Surrogate-model predictions

4H-SiC in P63mc, Al on the Si sublattice directly beside Nb at a site normally held by Si | ML-estimated HSE06 | pair binding energy for a Fermi level at mid-gap 0.59 eV
In0.5Ga0.5As, with In and Ga in alternate (001) planes (the real alloy is mostly random), W_Ga-V_In complex | ML-predicted HSE06 | complex binding energy, W_Ga(+1) + v_In(-2) → W_Ga–v_In(-1) 0.96 eV